ML-r2SCANh predicts that ScZr2V3N3 (Pmm2) has a formation energy of -1.37 eV per atom.

ML-r2SCAN+rVV10 gives C20F10Mn8Te4 (P-1) a formation energy of -0.68 eV per atom.

ML-r2SCAN predicts that As2BaO5Zn (P3_221) has a formation energy of -1.87 eV per atom.

ML-r2SCAN+rVV10 predicts that BiFTe (P6_3mc) has a formation energy of -1.19 eV per atom.

ML-r2SCAN predicts that CuGa2Ir4V (P4/mmm) has a formation energy of -0.42 eV per atom.

ML-r2SCAN predicts that Au4Ge3La2Zn (P-4m2) has a formation energy of -0.67 eV per atom.

ML-r2SCAN+U+rVV10 gives La4O8Pd (Cmmm) a formation energy of -3.02 eV per atom.

ML-r2SCAN predicts that As2O8PbZr (C2/m) has a formation energy of -1.97 eV per atom.

ML-r2SCAN+rVV10 predicts that Mo2Nb2PtSe8 (Imm2) has a formation energy of -0.76 eV per atom.

ML-r2SCAN+rVV10 gives As2CaHg2 (Pnma) a formation energy of -0.45 eV per atom.

ML-HSE06+D3 predicts that Al2CsLiS6Zn2 (C222_1) has a formation energy of -1.25 eV per atom.

ML-HSE06 gives CdZn3S4 (Pmn21) a formation energy of -0.91 eV per atom.